# Predictions of a model fitted to DFT

ML-r²SCAN+U run on Zn2Ge3O8 (C2/m), (001) face, from the bulk band edges finished: ionization potential = 7.35 eV
ML-r²SCAN with HSE06 band edges run on ScRh3 on diamond(111) (remark: this method failed a lab check) finished: Φ_Bn = 4.14 eV
ML-r²SCAN+rVV10 run on CuTe2I (2L) (remark: this method failed a lab check) finished: W_sep = 0.301 J/m^2
ML-r2SCAN run on LaAu gate on amorphous HfSiO4 (remark: a learned potential made the glass) finished: unrelaxed W_sep = 2.10 J/m^2
ML-r2SCAN run on largely disordered Sc3Os on amorphous HfSiO4 (remark: a learned potential made the glass; this method failed a lab check) finished: gate electrode EWF = 3.70 eV
an ML model of a learned potential run on amorphous Ge35As18S47 finished: mass density (ρ) = 3.47 g/cm^3
ML-HSE06 with spin–orbit coupling run on AlSb0.5625As0.4375/InP0.75As0.25 interface, coherently strained to (001)-oriented InP (remark: this method failed a lab check) finished: E_v(AlAs0.4375Sb0.5625) - E_v(InAs0.25P0.75) = 0.35 eV
ML-r2SCAN run on Ba2HfCu2Pd2 (P4/m) finished: resistivity ρ at 300 K = 45.0 μΩ-cm